1. TiW3C4 in R3m, (11-20) surface: ML-DFT-r2SCAN E_surf 3.61 J/m^2
2. Hf7Sc2Mn3Fe14Si4W6 in P3m1, (11-20) surface: ML-DFT-r2SCAN E_surf 2.68 J/m^2
3. Ni2Ca2Cu3Zn12 in R-3m, (01-12) face: ML-DFT-r2SCAN E_surf 1.21 J/m^2
4. Zn2Ge2SbP3 in P2221, (010) surface: ML-DFT-r2SCAN E_surf 0.73 J/m^2